All values below are estimates from a machine-learned model of what the named method would give, not calculations or measurements. Some random noise has been added.

For a system consisting of Cd(0001) in contact with baddeleyite-type ZrO2(111) across an interface containing 8.8 Ti atoms per square nanometre (remark: not checked against measurements), the estimated r2SCAN relaxed adhesion energy (work per area to split the interface, minimized over which surface keeps the impurity) is about 2.0 J/m².
For a film of CuAu(101) on molybdenum disilicide-type WSi2(101) with 12.0 atoms of B per square nanometre at the interface (remark: this method has passed no lab check, and failed one on pairs that react), the work of separation after relaxation at the estimated r2SCAN+rVV10 level of theory is 2.33 J/m2.
[estimated r2SCAN+rVV10] The relaxed separation energy per unit area for the In(101)/SrO(001) (rock salt structure) junction incorporating 6.7 atoms/nm² of F (remark: this method failed a lab check: a work of adhesion's change between two substrates) is about 1.18 J/m².
Entry for an interface holding 7.3e14 C atoms per square centimetre between Bi(0001) and Mo-ended SrMoO3(001) (cubic perovskite structure) (remark: this method has passed no lab check, and failed one on pairs that react): estimated r2SCAN+rVV10 interfacial work of separation = about 1.0 J/m2.
Modelling a layer of Nb(110) on a substrate of Ru-ended RuSi(111) (caesium chloride structure) with N impurities at 2.6e14 cm⁻² sandwiched between them (remark: this method has passed no lab check, and failed one on pairs that react) with estimated r2SCAN+rVV10, one finds that the relaxed work of separation (cost per unit area of detaching the film, with the impurity on the more favourable face) is 4.1 J/m2.
At the estimated r2SCAN+rVV10 level, the relaxed separation energy per unit area for W(110) on wurtzite-type ZnO(10-10) with Si at an areal density of 8.0 nm^-2 where the two meet (remark: this method failed a lab check: a work of adhesion's change between two substrates) is 1.7 J/m2.
The entry for Ag(001) in contact with SrMoO3(110) (cubic perovskite structure) across an interface containing 2.3 atoms/nm² of H (remark: not checked against measurements) records the estimated r2SCAN interfacial work of separation as about 0.5 J/m².
The estimated r2SCAN+rVV10 number for the relaxed film-substrate work of separation of Cd(0001) on matlockite-type LaOBr(001) with 3.5 C atoms per square nanometre where the two meet (remark: this method failed a lab check: a work of adhesion's change between two substrates) is about 0.4 J/m2.
Property: work of separation; system: the Sn(100)/C54-type TiSi2(001) stack with N at 6.0 atoms per nm² between the layers (remark: not checked against measurements); estimated r2SCAN value: about 0.40 J/m2.
Q: What is the estimated r2SCAN+rVV10 interfacial work of separation (both surfaces relaxed, impurity retained by the one that binds it more strongly) for Ba(110) in contact with Ni2Si(100) (Co2Si structure) across an interface containing 11.6 atoms of F per square nanometre (remark: this method has passed no lab check, and failed one on pairs that react)? A: 2.23 J/m2.
Applied to an interface holding 3/4 ML of B between Cu3Au(111) and TiSi2(111) (C49 structure) (remark: not checked against measurements), estimated r2SCAN gives the work of separation as about 1.59 J/m².
In estimated r2SCAN+rVV10, the relaxed work of adhesion associated with the Sn(100)/Pd2Si(11-21) (Fe2P structure) stack with C at an areal density of 7.5 nm^-2 between the layers (remark: this method has passed no lab check, and failed one on pairs that react) is 1.6 J/m2.
Q: What is the estimated r2SCAN+rVV10 work of separation (relaxed, with the impurity staying on whichever surface gives the lower energy) for the interface between Re(0001) and Ta-ended Ta2B(001) (CuAl2 structure) containing 1.2e15 Cl atoms per square centimetre (remark: this method has passed no lab check, and failed one on pairs that react)? A: 0.6 J/m2.
The estimated r2SCAN functional places the film-substrate work of separation (including relaxation, with the impurity remaining on the surface where it is more stable) for the interface between CoAl(110) and Ta-ended tungsten carbide-type TaN(10-11) containing B at 5.6 atoms per nm² (remark: not checked against measurements) at 4.45 J/m2.
In estimated r2SCAN+rVV10, the relaxed work of separation (impurity left on the energetically preferred surface) associated with the W(110)-on-NaF(001) (rock salt structure) interface carrying O at a dose of 8.4e14 cm^-2 (remark: this method failed a lab check: a work of adhesion's change between two substrates) is about 0.6 J/m².
[estimated r2SCAN+rVV10] The work of separation for the interface between Ti(0001) and rutile-type SnO2(110) containing O at an areal density of 8.2 nm^-2 (remark: this method failed a lab check: a work of adhesion's change between two substrates) is 4.9 J/m2.
